Output of a DFT surrogate (not simulated directly):

| Crystal | Theory | Remark | Work of separation [J/m²] |
|---|---|---|---|
| C-terminated ζ-Fe2N-structured W2C(110)/Co(0001) interface | ML-r2SCAN+rVV10 | this method failed a lab check | 3.6 |